Estimated by a model fitted to DFT

Crystal; Theory; Remark; Work of separation [J/m²]
P4/mmm FePt(101) on top of R-3m AgScO₂(0001); ML-r²SCAN+rVV10; this method failed a lab check: work of separation; 1.84
R-3m Ti8C5(0001) on Im-3m W(100); ML-r²SCAN+rVV10; -; 5.4
I4/mcm Cr₅B₃(112) on top of R-3m RbTbSe₂(0001); ML-r²SCAN+rVV10; this method failed a lab check: work of separation; 0.72
P6/mmm FeSn(0001) on Pm-3m TaIr3(100); ML-r²SCAN+rVV10; -; 4.85
Pm-3m TmMg(100) on Cmc21 Ca3Ti2O7(100); ML-r²SCAN+rVV10; this method failed a lab check: work of separation; 2.07
F-43m GaAs(110) on Fm-3m NaI(110); ML-r²SCAN+rVV10; -; 0.25
Pnma TcP₃(100) on top of 4H SiC(0001)A; ML-r²SCAN+rVV10; -; 3.49
Cmcm TaB(001) on top of P2₁/m MoTe₂(001); ML-r²SCAN+rVV10; -; 1.4
P4/nmm LaCuOSe(102) on P42/mnm MnO2(100); ML-r²SCAN+rVV10; -; 0.98
Im-3m W(110) on top of P-1 In₄Sn₃O₁₂(001); ML-r²SCAN+rVV10; this method failed a lab check: work of separation; 2.96
Pm-3m YB₆(111) on top of R-3 CaSnO₃(0001); ML-r²SCAN+rVV10; this method failed a lab check: work of separation; 0.84
P4₂/mnm IrO₂(100) on top of Fm-3m Ir₂P(110); ML-r²SCAN+rVV10; -; 2.57
P41212 SiO2(001) on I4/mmm Sr4As2O(001); ML-r²SCAN+rVV10; -; 2.95
Pm-3n V₃Sb(100) on top of Fm-3m TaC(100); ML-r²SCAN+rVV10; -; 2.91
Pm-3m MgAu(100) on top of P4₁32 Ta₃Al₂C(100); ML-r²SCAN+rVV10; -; 3.21
P4/nmm ZrSiSe(001) on top of Pm-3m BaSnO₃(100); ML-r²SCAN+rVV10; this method failed a lab check: work of separation; 0.43
Fm-3m Xe(111) on top of Pmn2₁ Cu₂CdSiS₄(010); ML-r²SCAN+rVV10; -; 0.21
Im-3m Fe(110) on top of I-42d AgGaS₂(101); ML-r²SCAN+rVV10; this method failed a lab check: work of separation; 2.21
Os(0001)/ε-TaN-type TaN(11−20); ML-r²SCAN+rVV10; this method has passed no lab check, and failed one on pairs that react; 2.83
Pnma Cs₂S(100) on top of Fd-3m Si(100); ML-r²SCAN+rVV10; -; 0.88
Pm-3m NbO(100) on top of Fm-3m ScS(100); ML-r²SCAN+rVV10; -; 1.48
P4mm PbTiO₃(210) on top of Fm-3m LiI(100); ML-r²SCAN+rVV10; -; 0.92
Fm-3m Ni(100) on top of P6/mmm TaB₂(10-11); ML-r²SCAN+rVV10; -; 4.13
I-4 ZnAl₂Te₄(100) on top of F-43m CdS(110); ML-r²SCAN+rVV10; -; 0.19
Fm-3m CoSi₂(111) on top of Pm-3m SrTl(110); ML-r²SCAN+rVV10; -; 2
P6₃/mmc C(0001) on top of R-3 SbI₃(0001); ML-r²SCAN+rVV10; this method failed a lab check: work of separation; 0.25
P6₃/mmc NiSb(10-11) on top of Fm-3m ThP(100); ML-r²SCAN+rVV10; -; 2.19
P4/mmm FeNi(100) on top of Pnma LaCrO₃(100); ML-r²SCAN+rVV10; this method failed a lab check: work of separation; 1.42
Fm-3m Co₂MnSn(100) on top of P4/nmm CaHCl(001); ML-r²SCAN+rVV10; this method failed a lab check: work of separation; 0.6
Sc(0001)/BaF₂(111); ML-r²SCAN+rVV10; this method failed a lab check: a work of adhesion's change between two substrates; 0.93
Pm-3m AuZn(100) on top of Fd-3m C(111); ML-r²SCAN+rVV10; this method failed a lab check: work of separation; 2.82
P4/nmm Ba₂OTe(001) on top of Fm-3m SrF₂(111); ML-r²SCAN+rVV10; -; 0.28